Estimates for ideal, clean interfaces

Within estimated r2SCAN+rVV10, cubic Mo3Ga (100)/fcc Pd (100) is found to have an ideal work of separation (W_sep) of 4.9 J/m2. Within estimated r2SCAN+rVV10, P6/mmm ThIr5(10-10) on F-43m GaAs(110) (remark: this method failed a lab check: work of separation) is found to have an ideal work of separation (W_sep) of 2.59 J/m2. cubic HoTl (110)/cubic RbI (110) was studied in estimated r2SCAN+rVV10 (remark: this method failed a lab check: work of separation), where its ideal work of separation (W_sep) equals 0.53 J/m2. Within estimated r2SCAN+rVV10, cubic AlSb (111)B/orthorhombic TlAgTe (001) is found to have an ideal work of separation (W_sep) of 0.71 J/m2. monoclinic Pt6Si5 (001)/rhombohedral B6As (0001) was studied in estimated r2SCAN+rVV10 (remark: this method failed a lab check: work of separation), where its ideal work of separation (W_sep) equals 3.61 J/m2. Fm-3m Co2MnGe(100) on P4/nmm LaOBr(001) was studied in estimated r2SCAN+rVV10 (remark: this method failed a lab check: work of separation), where its ideal work of separation (W_sep) equals 0.78 J/m2. Within estimated r2SCAN+rVV10, rhombohedral RbNdSe2 (10-14)/tetragonal TeO2 (101) is found to have an ideal work of separation (W_sep) of 0.75 J/m2. C49 ZrSi2 (010)/hexagonal MgTe (11-20) was studied in estimated r2SCAN+rVV10 (remark: this method failed a lab check: work of separation), where its ideal work of separation (W_sep) equals 1.1 J/m2. Within estimated r2SCAN+rVV10, Fm-3m Cu(111) on Pnma SrZnO2(100) (remark: this method failed a lab check: work of separation) is found to have an ideal work of separation (W_sep) of 0.94 J/m2. Within estimated r2SCAN+rVV10, 6H SiC (0001)A/rhombohedral B6As (01-12) is found to have an ideal work of separation (W_sep) of 3.44 J/m2. orthorhombic CaTi2O4 (010)/orthorhombic Rb2PtS2 (011) was studied in estimated r2SCAN+rVV10 (remark: this method failed a lab check: work of separation), where its ideal work of separation (W_sep) equals 0.91 J/m2. Fm-3m Cu(100) on I4/mcm Zr2Si(211) was studied in estimated r2SCAN+rVV10, where its ideal work of separation (W_sep) equals 3.13 J/m2. trigonal CaMg2As2 (10-11)/tetragonal GeO2 (101) was studied in estimated r2SCAN+rVV10, where its ideal work of separation (W_sep) equals 1.02 J/m2. NaCl-type HoS (100)/hexagonal YB2 (11-20) was studied in estimated r2SCAN+rVV10, where its ideal work of separation (W_sep) equals 1.81 J/m2. tetragonal NbP (103)/rhombohedral SrCN2 (11-20) was studied in estimated r2SCAN+rVV10 (remark: this method failed a lab check: work of separation), where its ideal work of separation (W_sep) equals 0.74 J/m2. I4/mmm In(110) on Pm-3n Nb3Au(110) was studied in estimated r2SCAN+rVV10, where its ideal work of separation (W_sep) equals 3.11 J/m2. Within estimated r2SCAN+rVV10, B2 ErMg (111)/cubic Si (111) (remark: this method failed a lab check: work of separation) is found to have an ideal work of separation (W_sep) of 3.19 J/m2. Cmcm VB(010) on Pm-3m YPd3(111) was studied in estimated r2SCAN+rVV10, where its ideal work of separation (W_sep) equals 3.59 J/m2. β-Ta2N (11-2-1)/hexagonal TaS2 (0001) was studied in estimated r2SCAN+rVV10, where its ideal work of separation (W_sep) equals 2.3 J/m2. orthorhombic PdGe (111)/hexagonal TaB2 (0001) was studied in estimated r2SCAN+rVV10, where its ideal work of separation (W_sep) equals 3.91 J/m2. tetragonal PrSF (001)/cubic CeO2 (110) was studied in estimated r2SCAN+rVV10, where its ideal work of separation (W_sep) equals 0.96 J/m2. Within estimated r2SCAN+rVV10, P-31c Ti6O(0001) on Im-3m Li(111) is found to have an ideal work of separation (W_sep) of 1.97 J/m2. Within estimated r2SCAN+rVV10, γ-Sr2GeSe4 (100)/perovskite GdGaO3 (001) is found to have an ideal work of separation (W_sep) of 0.86 J/m2. Within estimated r2SCAN+rVV10, CrB-type NiB (111)/hexagonal BN (0001) (remark: this method failed a lab check: work of separation) is found to have an ideal work of separation (W_sep) of 0.37 J/m2.